Formula; Space group; Case; Theory; Remark; Result
GaHfN2V4; No. 187; (10-10) facet; ML-r2SCAN; -; specific surface energy 1.92 J m⁻²
fcc Al(100) on top of palmierite-type Ba3P2O8(0001); -; -; ML-r²SCAN+rVV10 with HSE06 band edges; this method failed a lab check; Schottky barrier height for electrons 5.03 eV
LaMo on top of a-Al2O3; -; -; ML-r2SCAN; a learned potential made the glass; unrelaxed work of separation 2.61 J m⁻²
NbNi3 on an AlP(001) substrate; -; -; ML-r²SCAN with HSE06 band edges; this method failed a lab check; Schottky barrier height for electrons 0.74 eV